Al3CeFe (No. 107) was studied in ML-DFT-r2SCAN, where its max. atomic-sphere spin moment m_s equals 2.07 Bohr magnetons.

Within ML-DFT-r2SCAN, ZrNiSi2 (Cmcm) is found to have a max. atomic-sphere spin moment m_s of 0.25 Bohr magnetons.

CeAgSn (P63mc) was studied in ML-DFT-r2SCAN, where its max. atomic-sphere spin moment m_s equals 0.97 Bohr magnetons.

K2O12Te3V (No. 166) was studied in ML-DFT-r2SCAN, where its max. atomic-sphere spin moment m_s equals 0.71 Bohr magnetons.

Within ML-r²SCAN+U+rVV10, Cl15CsMn5Rb4 (No. 4) is found to have a max. atomic-sphere spin moment m_s of 4.47 Bohr magnetons.

DyCoF6 (C2) was studied in ML-r²SCAN+U (remark: 4f moments left out), where its max. atomic-sphere spin moment m_s equals 3.19 Bohr magnetons.

Within ML-DFT-r2SCAN, In2Ti6V (No. 189) is found to have a max. atomic-sphere spin moment m_s of 1.19 Bohr magnetons.

Within ML-DFT-r2SCAN, AsAu5Mo (No. 123) is found to have a max. atomic-sphere spin moment m_s of 1.92 Bohr magnetons.

Within ML-DFT-r2SCAN, VZn5 (Cmmm) is found to have a max. atomic-sphere spin moment m_s of 1.83 Bohr magnetons.

Within ML-r²SCAN+rVV10, C10H10Br4FeN2 (No. 15) is found to have a max. atomic-sphere spin moment m_s of 3.60 Bohr magnetons.

Within ML-DFT-r2SCAN, CeGa2Ni (No. 63) is found to have a max. atomic-sphere spin moment m_s of 0.85 Bohr magnetons.

Within ML-r²SCAN+U, HgNi(SeO3)2 (Cmc21) is found to have a max. atomic-sphere spin moment m_s of 1.73 Bohr magnetons.

Within ML-DFT-r2SCAN, Ba2Mo2O12SnZn2 (No. 5) is found to have a max. atomic-sphere spin moment m_s of 0.64 Bohr magnetons.

Within ML-DFT-r2SCAN, CuRhVZn (No. 99) is found to have a max. atomic-sphere spin moment m_s of 1.17 Bohr magnetons.

Within ML-DFT-r2SCAN, Al2CuFe3Os2Pt2Tb2 (No. 8) (remark: 4f moments left out) is found to have a max. atomic-sphere spin moment m_s of 2.90 Bohr magnetons.

Within ML-DFT-r2SCAN, Sc8BeCo7B4 (R3m) is found to have a max. atomic-sphere spin moment m_s of 0.91 Bohr magnetons.